Neural-network predictions for known or invented materials (not calculations):

Crystal & Space group & Method & DD-r²SCANH direct–fundamental gap difference E$_{g}$,dir − E$_{g}$ [eV] \\
\hline
Ac$_{3}$InO$_{6}$ & #148 & ML-DD-r2SCANH with spin-orbit coupling & 0.174 \\
MgGa$_{2}$TiN$_{4}$ & #36 & ML-DD-r2SCANH with spin-orbit coupling & 0.161 \\